# Output of a DFT surrogate for known or invented materials (not simulated directly)

crystal	functional	remark	E_form [eV per atom]
a-SiO2–Al2O3–TiO2 (53.3 mol% SiO2, 18.3 mol% Al2O3, 28.4 mol% TiO2)	ML-r2SCAN	a learned potential made the glass	-3.0
a-As15Sb43S42 (at.%)	ML-r2SCAN+D3	a learned potential made the glass	-0.1
a-La2O3–Al2O3–TiO2–GeO2 (45.8 mol% La2O3, 20.8 mol% Al2O3, 21.7 mol% TiO2, 11.7 mol% GeO2)	ML-r2SCAN	a learned potential made the glass	-3.4
amorphous Te89Ta11 oxynitride with 19% N	ML-r2SCAN	a learned potential made the glass	-1.4